Surrogate-model predictions

[ML-estimated r2SCAN+rVV10] CuPd(110)/Ta2C(01−11) interface (remark: this method has passed no lab check, and failed one on pairs that react): ideal work of separation (W_sep) = 3.77 J m⁻²
[ML-estimated r2SCAN+rVV10] chalcopyrite CuBS2(101)/α-GaF3(01-12): separation work = 0.65 J m⁻²
[ML-estimated r2SCAN+rVV10] tetragonal WB(001)/trigonal BaMg2Sb2(10-11) (remark: this method failed a lab check: work of separation): separation work = 1.1 J m⁻²
[ML-estimated r2SCAN+rVV10] cubic Ir(110)/tetragonal SnO(001) (remark: this method failed a lab check: work of separation): separation work = 2.31 J m⁻²
[ML-estimated r2SCAN+rVV10] I4/mmm K2MgH4(001) on I-42d CuInSe2(101): separation work = 0.36 J m⁻²
[ML-estimated r2SCAN+rVV10] Pnma LaAsTe(101) on I4/mmm Ba3In2O6(001): separation work = 0.89 J m⁻²
[ML-estimated r2SCAN+rVV10] Pnma LaLuO3(001) on R-3m KErS2(10-14): separation work = 0.97 J m⁻²
[ML-estimated r2SCAN+rVV10] rutile-type IrO2(110)/orthorhombic ScGe(111): separation work = 3.66 J m⁻²